## Y2RhZn3As4 (No. 115)
ML-r2SCAN meta-GGA results
mean imaginary part of the interband dielectric function from 800 to 2500 nm: 26

## Fr3Rb3I2Br4 (No. 221)
ML-r²SCAN+rVV10 shifted to the HSE06 gap results
νd: 31

## V12GaSn3 (No. 47)
ML-r2SCAN meta-GGA results
rms electron group velocity at EF: 1.3 ×10⁵ m/s

## C11H15Br6TaO3 (No. 4)
ML-r²SCAN + SOC results
conduction band spin-splitting energy: 1 meV

## Ba2PdF6 (No. 64)
ML-r2SCAN meta-GGA results
total infrared absorption intensity: 1811 km/mol

## CaRu4As3 (No. 62)
ML-r2SCAN meta-GGA results
density: 8.4 g/cm³

## Zr8UTaSnSb3 (P-4m2)
ML-r2SCAN meta-GGA results
cohesive energy per atom: 5.6 eV per atom

## MgAg4Ga8 (No. 25)
ML-r2SCAN meta-GGA results
plasmonic quality factor −ε1/ε2 at 633 nm: 1.1

## Co2GeAl (No. 225)
ML-r2SCAN meta-GGA results
stiffness coefficient c44: 111 GPa

## NdZn2Ga (No. 123)
ML-r2SCAN meta-GGA results
remark: probably metallic, and in good metals electrons carry most of the heat
minimal lattice thermal conductivity (k_min): 0.67 W/m-K

## La3MgGa8 (No. 160)
ML-r2SCAN meta-GGA results
imaginary part of the interband dielectric function at 1.5 eV: 40

## Nb2V3Pt (No. 194)
ML-r2SCAN meta-GGA results
transport spin polarization: -2 %